Surrogate-model predictions

Task: estimate the ML-r2SCAN result for the interstitial Br atom carrying total charge +1 in α-quartz SiO2.
Answer: migration barrier 0.55 eV

Task: estimate the ML-estimated HSE06 result for a nearest-neighbor pair of a vacant Si site and Be replacing a Si atom in zinc-blende SiGe (F-43m) (an ordered alloy).
Answer: complex binding energy with E_F at the conduction band's bottom -0.65 eV

Task: estimate the estimated HSE06 result for the Cl_C-Mg_C pair in 4H-SiC (remark: shallow levels aren't counted).
Answer: E(+2/+1) − E_VBM 0.94 eV

Task: estimate the ML-HSE06 result for substitutional La on the Al sublattice beside Fe on the Al site in wurtzite AlN.
Answer: binding energy of the neutral pair 0.2 eV

Q: What does surrogate HSE06 give for the F_P-Li_Ga pair in zinc-blende GaP (F-43m)?
A: The neutral complex dissociation energy is 4.12 eV.

Q: What does estimated HSE06 give for a complex of lithium substituting for indium and sodium at an indium site in bixbyite In2O3 (Ia-3)?
A: The binding energy (positive if they attract) (Li_In(-1) + Na_In(-1) → Li_In–Na_In(-2)) is 0.78 eV.

Task: estimate the surrogate HSE06 result for a complex of Li at a site normally held by Mo and one La atom in place of a host Mo atom at nearest-neighbour separation in 2H-MoS2 (P63/mmc) (remark: shallow levels aren't counted).
Answer: transition level below conduction band (0/-1) 0.87 eV

Task: estimate the surrogate HSE06 result for the Ga_O-Te_O pair in cubic Y2O3 (Ia-3).
Answer: energy lowering upon pairing, Ga_O(-1) + Te_O(0) → Ga_O–Te_O(-1) 0.93 eV